Surrogate-model predictions

crystal	symmetry	system	method	remark	result
wurtzite GaN	-	oxygen interstitial beside a manganese interstitial	ML-predicted HSE06	shallow levels aren't counted	(+3/+2) level measured from the valence band maximum 0.61 eV
wurtzite AlN	P63mc	nearest-neighbour configuration of a single N interstitial and a single Mn interstitial	ML-predicted HSE06	-	binding energy of the +1 complex 2.28 eV
WS2	-	Li interstitial in the +1 charge state, bulk 2H	estimated r2SCAN	-	migration enthalpy 0.63 eV
beta-Si3N4	-	Ga_Si-O_i pair	ML-estimated HSE06	-	binding energy (attraction positive) for Ga_Si(0) + O_i(0) → Ga_Si–O_i(0) 0.49 eV
β-SiC	-	O on C's site next to interstitial Li	ML-HSE06	-	complex binding energy for total charge +3 -1 eV
hexagonal La2O3	-	interstitial Sc with charge +3	ML-estimated HSE06	-	rate-limiting migration barrier 1.4 eV
Ge	Fd-3m	+1 state of Li_Ge–V_Ge pair, diamond-cubic	estimated r2SCAN	-	long-range migration barrier 1 eV
Hf0.5Zr0.5O2 in hafnia's polar orthorhombic form, with Hf and Zr in alternate (001) planes	-	Be on Zr's site next to Sr on Hf's site	ML-HSE06	shallow levels aren't counted	-1/-2 level relative to the VBM 1.45 eV
HfO2	Pca21	nearest-neighbour pair of N at a site normally held by O and Lu substituting for Hf	estimated HSE06	-	energy gain upon Lu_Hf(-1) + N_O(+1) → Lu_Hf–N_O(0) 0.26 eV
zinc-blende AlAs	F-43m	Cu_Al-Se_As complex	ML-predicted HSE06	shallow levels aren't counted	0/-1 charge-state transition energy above the VBM 0.58 eV
zinc-blende GaAs	-	1NN complex of W substituting for Ga with Mg on the Ga sublattice	ML-estimated HSE06	shallow levels aren't counted	(+1/0) level measured from the valence band maximum 0.66 eV
InGaZnO4	P2/m	Ag occupying one Zn site with Al on the In sublattice as its nearest neighbour, an ordered alloy	surrogate HSE06	shallow levels aren't counted	energy of the +1/0 transition above the valence band top 0.34 eV